The following values are all machine-learning estimates of the named functional's results, rather than calculations or measurements. Some random noise has been added.

In ML-estimated r²SCAN, the segregation energy associated with a single Ga atom replacing Si at the buried interface of Hf0.5Zr0.5O1.45N0.36-covered Si(100) (remark: an idealized interface; a learned potential made the glass) is 0.2 eV.
For a system consisting of a Zn_i-Pd_Zn pair in cubic zinc sulfide, the ML-estimated HSE06 binding energy (isolated defects minus complex) for neutral pair from neutral constituents is 3.21 eV.
For a system consisting of Hf-ended SrHfO3(101) (orthorhombic perovskite structure) coated with CuPd(110), with 8.3e14 Zr atoms per square centimetre at the boundary (remark: this method failed a lab check: a work of adhesion's change between two substrates), the ML-estimated r2SCAN+rVV10 relaxed interfacial work of separation is 2.6 J m⁻².
Density functional theory with ML-estimated HSE06 puts the pair binding energy (neutral pair from neutral constituents, energy cost of separating the pair) for Mg on Ge's site next to Nb on Ge's site in diamond-cubic Ge (Fd-3m) at 2.02 eV.
Turning to the Zr interstitial at the Mg (hcp)/Si(100) interface (remark: an idealized interface), the ML-estimated r²SCAN energy of segregation (dopant at the optimal interface site minus dopant in the semiconductor) amounts to -1.8 eV.
System: substitutional Zn where Ca5Si3 (relaxed from COD 1525743) meets Ge(100) (remark: an idealized interface); functional: ML-estimated r²SCAN; minimum segregation energy (interface minus semiconductor interior, at the most favourable site): -0.5 eV.
According to ML-estimated r²SCAN, the film-substrate work of separation (including relaxation, with the impurity remaining on the surface where it is more stable) for a film of Au(111) on BaWO4(001) (scheelite structure) with S at an areal density of 11.6 nm^-2 at the interface (remark: not checked against measurements) equals about 0.10 J m⁻².
With exchange and correlation described by ML-estimated HSE06, the binding energy of the complex (energy cost of separating the pair) for neutral pair from neutral constituents for the Si–Mo complex (Si_Y–Mo_Y) in cubic yttria (Ia-3, cubic) is about -0.6 eV.
